Predictions of a model fitted to DFT for known or invented materials

Formula; Space group; Case; Theory; Remark; Result
Mg5Cu4Ga intermetallic; P4/mmm; -; ML-r²SCAN; -; volume-specific absorption cross-section σ_abs/V of a small sphere in H₂O (400–700 nm) 10.2 μm²/μm³
CeCrN2; I41/amd; -; ML-r²SCAN; -; ρλ along the worst axis 87 ×10⁻¹⁶ Ω m²
Sc5Cu4Al intermetallic; P4/mmm; -; ML-r²SCAN; -; imaginary part of the dielectric constant at a wavelength of 633 nm 12.1
CrPO4·H2O; C2/c; -; ML-r²SCAN+U, of the electrons alone, at long wavelengths; -; birefringence magnitude 0.085
Ca2NiSi3 (calcium nickel silicide); P6/mmm; -; ML-r²SCAN; -; second-order elastic constant C44 42.3 GPa
LiLu6CuSe5S6; C2/c; -; ML-r²SCAN+rVV10 shifted to the HSE06 gap; -; long-wavelength limit of the optical refractive index n∞ 2.70
Na4Gd3BiO8 (sodium gadolinium bismuth oxide); P2_1; -; ML-r²SCAN+SOC; -; spin-splitting parameter α of the conduction band 0.2839 eV Å
CdCoO2; R-3m; -; ML-r²SCAN+U; -; vibrational contribution to the free energy at 600 K -87 meV per atom
ordered MoSe1.5S0.5; P3m1; carbon-on-selenium substitution, in the growth that favours it most; ML-r²SCAN+rVV10 with HSE06 band edges; further charges may be stable; formation energy (charge 0, Fermi level at VBM) 2.55 eV
Cr3Co intermetallic; P2/m; -; ML-r²SCAN; -; Fermi velocity vF (rms) 1.99 ×10⁵ m/s
Ga3IrSe6 (gallium iridium selenide); R-3; at 300 K; ML-r²SCAN; -; CV 1.71 MJ/(m³ K)
CrSe2; P-6m2; -; ML-r²SCAN+rVV10; -; largest principal plasma frequency 0.88 eV
Pd2FeWO6 (palladium iron tungsten oxide); R3; -; ML-r²SCAN; -; energy advantage of parallel spin alignment over the best alternative arrangement -19 meV per magnetic atom
PrBCS; Cmce; -; ML-r²SCAN; -; Young's modulus 178 GPa
Ca3Mg5Si8O24; P1; -; ML-HSE; -; electronic polarizability 37.4 Å³ per formula unit
ZrSi2S6; Cc; -; ML-r²SCAN; -; m_pol (holes) 2.60 m_0
SrLaZrTaO4N2; P2_1; -; ML-r²SCAN; -; polaron effective mass m*p (electron) 1.05 m_0
NiAl(110) on BaWO4(101) (scheelite structure); -; -; ML-r²SCAN+rVV10; this method failed a lab check; work of adhesion Wad (at most 2γ_metal) 0.52 J/m^2
AgS2O6Cl2; P-1; -; ML-r²SCAN+rVV10; -; net magnetic moment μ 0.001 μ_B/atom
K3Ba2Mg10Zn6H3O21; P-4m2; -; ML-r²SCAN; -; energy of the next conduction band above the lowest one 0.74 eV
amorphous 84.4SiO2-9.2Na2O-6.4P2O5 (mol%); -; -; ML-r²SCAN with HSE06's shift; "a learned potential made the glass; this method failed a lab check"; n(633 nm) 1.472
Bi3YO6 (bismuth yttrium oxide); P2/m; (110) slab; ML-r²SCAN; -; energy of filled surface states above the top of the valence band 0.181 eV
Mg14InSc intermetallic; P4/mmm; -; ML-r²SCAN; -; average sound velocity 3.40 km s⁻¹
MgLaAsSe; P6_3cm; -; ML-r²SCAN+rVV10; -; ⟨ωph⟩ 153 cm^-1
Cs3Sr2SbP3; P-1; -; ML-r²SCAN; -; Young's modulus 22.0 GPa
TlRb2FeCl5 (thallium rubidium iron chloride); I4/mcm; -; ML-r²SCAN+U+rVV10; -; net magnetic moment μ 0.000 μ_B/atom
CaGeTe2; P4/mmm; -; ML-r²SCAN+rVV10; -; predicted direct gap Eg^dir 0.77 eV
ordered Mg0.5Zn0.5Sc2O4; Fd-3m; -; ML-r²SCAN shifted to the HSE06 gap; -; direct optical absorption onset E_onset at 1 μm⁻¹ 5.50 eV
V2HfF6; R-3m; -; ML-r²SCAN+SOC; -; r2SCAN band gap with spin-orbit coupling 0.97 eV
Rb2PbGe2S6; C2/c; germanium self-interstitial, in the growth that favours it most; ML-r²SCAN+rVV10 with HSE06 band edges; further charges may be stable; formation energy (charge +1, Fermi level at VBM) 0.70 eV
Tl5F7 (thallium fluoride); P-1; -; ML-r²SCAN; -; hydrostatic pressure coefficient of the energy gap -138 meV/GPa
HfTa5Nb6 intermetallic; Immm; -; ML-r²SCAN; -; Fermi velocity vF (rms) 4.45 ×10⁵ m/s